Estimates from a network trained on simulations for real and hypothetical materials (not first-principles results):

monoclinic LuMoO4 [P2/c, no. 13]
functional: ML-r2SCAN+rVV10
largest local moment: 0.44 μB

monoclinic YCo3Ge3 [C2/m, no. 12]
functional: ML-r2SCAN
largest local moment: 1.04 μB

monoclinic FeRhO2(CrO4) [P21/c, no. 14]
functional: ML-r2SCAN+U+rVV10
largest local moment: 3.87 μB

cubic Cs12Fe16SiS32 [P-43m, no. 215]
functional: ML-r2SCAN+U
largest local moment: 3.64 μB

rhombohedral Os3TcBe [R3m, no. 160]
functional: ML-r2SCAN
largest local moment: 0.51 μB

rhombohedral Mn3S8 [R-3, no. 148]
functional: ML-r2SCAN
largest local moment: 3.62 μB

triclinic Na4Cu2MnTiO8 [P-1, no. 2]
functional: ML-r2SCAN+U
largest local moment: 2.64 μB

orthorhombic UOs2IrSe [Cmcm, no. 63]
functional: ML-r2SCAN
largest local moment: 1.80 μB